Machine-learning estimates, not calculations

[ML-DFT (r2SCAN)] diamond-cubic germanium, interstitial Au (Auᵢ) diffusion, 1+ charge state: migration barrier = 0.18 eV
[ML-predicted DFT (r2SCAN)] zinc-blende gallium(III) arsenide, interstitial Pd (Pdᵢ) diffusion, neutral charge state: migration barrier = 0.3 eV